Q: What does ML-r2SCAN+rVV10 with HSE06 band edges give for RbF(100) on an In₂O₃(110) substrate?
A: The valence band discontinuity ΔE_v (positive if higher in RbF) is -2.52 eV.

Task: estimate the ML-r2SCAN+rVV10 result for the (010) surface of Na2Al2Te3S (space group Cmcm).
Answer: E_vac − E_VBM 4.60 eV

Task: estimate the ML-r2SCAN+rVV10 result for Hf4SnGeO12 (space group P-3m1).
Answer: electron effective mass 0.69 m0

Task: estimate the ML-DFT-r2SCAN result for Na₆Ge₂S₇ (space group C2/c, monoclinic).
Answer: hole effective mass m_h* 2.95 m0

Task: estimate the ML-DFT-r2SCAN result for the (010) surface of C₁₄H₁₄N₆O (space group Cc, monoclinic).
Answer: E_ads(F) from r2SCAN 0.31 eV

Q: What does ML-HSE06+SOC give for the junction between InAlAs (43.75% In) and MgS on a (001) AlAs₀.₈₇₅P₀.₁₂₅ substrate (remark: this method failed a lab check)?
A: The conduction band discontinuity ΔE_c (positive if higher in MgS) is 0.29 eV.

Q: What does ML-r2SCAN with HSE06 band edges give for an Ag-site vacancy (VAg) in silver indium ditelluride (space group Pna2₁, orthorhombic) (Δμ at the growth limit of lowest defect ΔH_f) (remark: further charges may be stable)?
A: The E_form (E_F at midgap) is 0.13 eV.

Q: What does an ML model of a dielectric-dependent hybrid+SOC give for BaZr0.5Sn0.5O3/KTa0.5Nb0.5O3 on LaLuO3(001) (remark: this method failed a lab check)?
A: The valence band discontinuity ΔE_v (positive if higher in BaZr₀.₅Sn₀.₅O₃) is -0.58 eV.

Task: estimate the ML-r2SCAN+rVV10 with HSE06 band edges result for ZnSiO₃(010) on a Ge(100) substrate.
Answer: valence band discontinuity ΔE_v (positive if higher in ZnSiO₃) -3.97 eV

Q: What does ML-r2SCAN+rVV10 give for amorphous B₆₁Hf₁₅Ti₂₄ (mass density 2.459 g cm⁻³) (remark: a learned potential made the glass)?
A: The formation energy E_f is -0.41 eV atom⁻¹.

Q: What does ML-DD-r2SCANH with spin-orbit coupling give for Be3B7N9 (space group R3m)?
A: The estimated bandgap energy is 5.19 eV.

Task: estimate the ML-r2SCAN+U+rVV10 result for NaKCoBr₄ (space group P2₁/m, monoclinic).
Answer: estimated bandgap energy 3.26 eV